Estimates, from a fitted model

# ML-estimated bandgap [eV]; ML-estimated highest zone-centre phonon frequency [cm-1]; ML-estimated heat of formation [eV/atom]
Te3.95Se0.05MoW | 0.46, 276, -0.22
InAg2Br5 | 2.76, 199, -0.78
Ca5Y8Mn4O21 | 3.27, 662, -3.34
Hg3SbScTe3 [P21/c] | 0.65, 223, -0.44
La4In4.9Ga0.1S13 | 1.65, 346, -1.53
Y1.98Sm0.02O3 | 5.69, 606, -3.95
CsBi(SeO3)2 | 3.59, 820, -1.25
Cd3As1.23P0.77 | 0.19, 283, -0.17
SnNa2S3 | 2.73, 360, -1.01
BiIn2CrS6 [P21/m] | 1.07, 353, -0.68
PdNaTeO6 [P-31c] | 1.80, 695, -1.03
Li2CoO3 | 1.19, 666, -1.67
Al0.2Hg0.8Br2 | 2.98, 372, -0.79
Fe2K6O5 [C2/m] | 1.93, 562, -1.56
Ba3.35Pr0.396La0.264Bi3 | 0.28, 147, -1.12
Zn2Ti0.94Si0.06Te4 | 0.83, 315, -0.60
AgSb5S8 | 1.48, 327, -0.27
KAl0.1Ga0.9O2 | 4.82, 781, -2.25
In0.96Co0.04TaO4 | 4.50, 841, -2.64
Tl0.126Zn1.02Cu1.974Si0.2Ge0.77Se4 | 1.49, 363, -0.45
CsPbI0.33Br2.67 | 2.30, 135, -1.38
TaRhSn | 1.37, 218, -0.51
AgNbRb2O4 [Fddd] | 3.55, 836, -2.03
Tb3.96Gd0.04GaSbS9 | 2.24, 392, -1.75